# Neural-network predictions for materials that may not exist (not calculations)

* LuCoB₂O₆ (P1̄), O-site vacancy: ML-DD-RSH-CAM (remark: further charges may be stable) (+/0) charge transition level above the VBM 3.88 eV
* La₂Ni₃ in contact with Si (001), with Sb segregation: ML-r²SCAN interface energy -1.13 J/m^2
* Sr₆Yb₂As₂Te₅ (R3̄m), neutral Yb-site vacancy, in the ytterbium-rich limit: ML-r²SCAN+rVV10 ΔEf 2.41 eV
* GaSb₀.₅₆₂₅As₀.₄₃₇₅/GaSb₀.₅P₀.₅ heterojunction on a (001) InP substrate: ML-HSE06+SOC (remark: this method failed a lab check) conduction-band offset (GaP₀.₅Sb₀.₅ minus GaAs₀.₄₃₇₅Sb₀.₅₆₂₅) 0.23 eV